A fitted model's guesses for known or invented materials:

With ML-r2SCAN, we obtain for Be3Ca4Si3O12S (P-43n, No. 218) (at a temperature of 300 K) an isotopically pure κph of 4.3 W/m·K.

With ML-r2SCAN+rVV10, we obtain for Si2Ag2GeS7 (I-4m2, No. 119) an isotopically pure average lattice thermal conductivity at 300 K (r2SCAN, BTE) of 0.84 W/m·K.

With ML-r2SCAN, we obtain for AlSbO3 (P21/c, No. 14) an isotopically pure average lattice thermal conductivity at 300 K (r2SCAN, BTE) of 5.1 W/m·K.

With ML-r2SCAN+rVV10, we obtain for In5RbTe8 (I-4m2, No. 119) (temperature: 300) an isotopically pure average lattice thermal conductivity at 300 K (r2SCAN, BTE) of 0.57 W/m·K.

Calculations on Pd4Na8TeS7 (P1, No. 1) (temperature: 300) with ML-r2SCAN+rVV10 yield an isotopically pure average lattice thermal conductivity at 300 K (r2SCAN, BTE) of 1.16 W/m·K.

Calculations on AcAgTeSe (C2221) (at 300 K) with ML-r2SCAN+rVV10 yield an isotopically pure κph of 0.89 W/m·K.

With ML-r2SCAN+U, we obtain for SrMnC2O6 (R-3, No. 148) (at a temperature of 300 K) an isotopically pure κph of 2.32 W/m·K.

With ML-r2SCAN, we obtain for LiTaZn2GeO8 (Pnma) (at 300 K) an isotopically pure κph of 2.01 W/m·K.

Calculations on BeZnTe2 (P-4m2, No. 115) (temperature: 300) with ML-r2SCAN yield an isotopically pure average lattice thermal conductivity at 300 K (r2SCAN, BTE) of 23.5 W/m·K.

With ML-r2SCAN, we obtain for H3PO3 (Pna21) an isotopically pure average lattice thermal conductivity at 300 K (r2SCAN, BTE) of 1.69 W/m·K.

Calculations on Mn2CaS3 (Immm, No. 71) (at a temperature of 300 K) with ML-r2SCAN+rVV10 yield an isotopically pure κph of 2.75 W/m·K.

With ML-r2SCAN+rVV10, we obtain for GeAsO (P-1) an isotopically pure average lattice thermal conductivity at 300 K (r2SCAN, BTE) of 10.4 W/m·K.

With ML-r2SCAN+U, we obtain for TaUNaO6 (Pnma, No. 62) (at a temperature of 300 K) an isotopically pure κph of 2.09 W/m·K.

Calculations on NaLiSnHgSe4 (Fddd) (at 300 K) with ML-r2SCAN+rVV10 yield an isotopically pure κph of 0.54 W/m·K.

Calculations on MoTaCa2O6 (P21/c, No. 14) (at a temperature of 300 K) with ML-r2SCAN+U yield an isotopically pure κph of 6.1 W/m·K.

With ML-r2SCAN, we obtain for Zr3PbBa2O9 (Pnma, No. 62) (temperature: 300) an isotopically pure average lattice thermal conductivity at 300 K (r2SCAN, BTE) of 1.87 W/m·K.

Calculations on K8Tl3MgNbO3F12 (I4mm) (at 300 K) with ML-r2SCAN yield an isotopically pure κph of 0.89 W/m·K.

With ML-r2SCAN, we obtain for TiAlCaN3 (P21, No. 4) an isotopically pure average lattice thermal conductivity at 300 K (r2SCAN, BTE) of 17.1 W/m·K.

With ML-r2SCAN+rVV10, we obtain for Cd3Cs2Te4 (Ibam, No. 72) an isotopically pure average lattice thermal conductivity at 300 K (r2SCAN, BTE) of 0.53 W/m·K.

Calculations on Cs2Na2ScCd2CuTe6 (P21) with ML-r2SCAN yield an isotopically pure average lattice thermal conductivity at 300 K (r2SCAN, BTE) of 0.35 W/m·K.

With ML-r2SCAN+rVV10, we obtain for UFeRb3S6 (R-3c, No. 167) (at a temperature of 300 K) an isotopically pure κph of 1.17 W/m·K.

With ML-r2SCAN, we obtain for CuMgSrO3 (C2/m, No. 12) (at a temperature of 300 K) an isotopically pure κph of 6.3 W/m·K.

Calculations on Bi2Li3Na3F12 (Ia-3d, No. 230) (at a temperature of 300 K) with ML-r2SCAN+U yield an isotopically pure κph of 0.91 W/m·K.

With ML-r2SCAN+rVV10, we obtain for AlCd2TlTe4 (I-42m, No. 121) (at a temperature of 300 K) an isotopically pure κph of 0.48 W/m·K.

With ML-r2SCAN, we obtain for Sc2BaSi3O10 (P21/m, No. 11) (at a temperature of 300 K) an isotopically pure κph of 4.4 W/m·K.

Calculations on LaLiS2 (P21/c, No. 14) (at a temperature of 300 K) with ML-r2SCAN+rVV10 yield an isotopically pure κph of 2.04 W/m·K.

With ML-r2SCAN, we obtain for Ta8MgO14 (Pbam, No. 55) an isotopically pure average lattice thermal conductivity at 300 K (r2SCAN, BTE) of 10.5 W/m·K.

Calculations on Ag2CaSr2Te4 (C2/m, No. 12) (at a temperature of 300 K) with ML-r2SCAN+rVV10 yield an isotopically pure κph of 0.81 W/m·K.

With ML-r2SCAN+U, we obtain for Fe4CaO7 (P63/m, No. 176) (at a temperature of 300 K) an isotopically pure κph of 5.6 W/m·K.

With ML-r2SCAN+rVV10, we obtain for CaSb4S7 (P-3m1, No. 164) (at a temperature of 300 K) an isotopically pure κph of 1.71 W/m·K.

With ML-r2SCAN+rVV10, we obtain for SnTe3 (P-421m) (at 300 K) an isotopically pure κph of 0.90 W/m·K.

Calculations on Ag16Mg2HfBa2S14 (Pmc21, No. 26) (temperature: 300) with ML-r2SCAN+D4 yield an isotopically pure average lattice thermal conductivity at 300 K (r2SCAN, BTE) of 0.293 W/m·K.